Rough figures, taken from calculations and perturbed at random.

For Nb (100)/WSi2N4 monolayer (remark: the sheet didn't stay whole), approximate r2SCAN+rVV10 gives the unrelaxed work of separation as about 1.27 J/m².
The unrelaxed work of separation that approximate r2SCAN+rVV10 assigns to Ti (10-10)/HfSe2 monolayer (remark: the sheet didn't stay whole) is about 2.4 J/m².
Going by approximate r2SCAN, the unrelaxed work of separation for a crystalline Hf3TaC4/amorphous Al2O3 gate stack (remark: a learned potential made the glass) should be about 1.5 J/m².
Entry for TaS2/TiS3 monolayer: approximate r2SCAN+rVV10 unrelaxed work of separation = about 0.38 J/m².
Using approximate r2SCAN, we find that the unrelaxed work of separation for a Ta3Co/amorphous SiO2 gate stack (remark: a learned potential made the glass) is 1.83 J/m².
